These calculated values have been blurred a little, so none is exact

zinc-blende InP in F-43m, Be on In's site next to S on P's site
functional: approximate DFT-HSE06
binding energy Eb (positive means attraction) for p-type limit, EF = Ev: -0.12 eV

2H-WSe₂, Cl–N defect pair (Cl_Se–N_Se)
functional: approximate DFT-HSE06
binding energy Eb (positive means attraction) for Cl_Se• + N_Se′ -> (Cl_Se-N_Se)×: 0.13 eV

monoclinic HfO₂ in P2₁/c, Al–La defect pair (Al_Hf–La_Hf)
functional: approximate DFT-HSE06
remark: the host may rearrange around Al_Hf–La_Hf(+1); a lower state of Al_Hf–La_Hf(+1) may be missing; the host may rearrange around Al_Hf–La_Hf(0)
(+1/0) CTL above the VBM: 0.5 eV

α-quartz SiO2 in P3221, Ge on Si's site next to interstitial F
functional: approximate DFT-HSE06
remark: Ge_Si–F_i(+1) can rearrange into a lower defect; Ge_Si–F_i can rearrange into a lower defect; F_i(+1) can rearrange into a lower defect; F_i can rearrange into a lower defect
binding energy Eb (positive means attraction) for p-type limit, EF = Ev: 0.25 eV

monoclinic ZrO₂, La–Si defect pair (La_Zr–Si_Zr)
functional: approximate DFT-HSE06
remark: the host may rearrange around La_Zr–Si_Zr(+1); the host may rearrange around La_Zr–Si_Zr(+2)
(+2/+1) CTL above the VBM: 0.35 eV

hafnon (HfSiO₄), B–P defect pair (B_Si–P_Si)
functional: approximate DFT-HSE06
(0/−2) CTL above the VBM: 5.87 eV

2H-MoS₂, sulfur divacancy (V_S–V_S)
functional: approximate DFT-HSE06
binding energy Eb (positive means attraction) for neutral defects: 0.07 eV

La₂O₃ in P-3m1, vacancy-assisted diffusion of substitutional B on La sites, hexagonal, -3 charge state
functional: approximate DFT-HSE06
2D migration barrier in the (0 0 1) plane: 1.82 eV

wurtzite AlN, Sc–Si defect pair (Sc_Al–Si_Al)
functional: approximate DFT-HSE06
(+1/0) CTL above the VBM: 4.73 eV

corundum (Al₂O₃), Ga–Zr defect pair (Ga_Al–Zr_Al)
functional: approximate DFT-HSE06
(+1/−1) CTL above the VBM: 6.08 eV

GaN in P6₃mc, Ni diffusing interstitially, wurtzite, +2 charge state, unpaired electrons: 2
functional: approximate DFT-r2SCAN
2D migration barrier in the (0 0 1) plane: 1.62 eV

wurtzite ZnO in P63mc, vacancy of O next to a vacancy of O
functional: approximate DFT-HSE06
binding energy Eb (positive means attraction) for V_O× + V_O•• -> (V_O-V_O)••: 0.13 eV